Estimated by a model fitted to DFT

| crystal | space group | case | functional | binding energy Eb (neutral defects, energy cost of separating the pair) [eV] |
|---|---|---|---|---|
| monoclinic HfO2 | P21/c | arsenic-on-oxygen substitution next to a vanadium interstitial defect | surrogate HSE06 | 2.65 |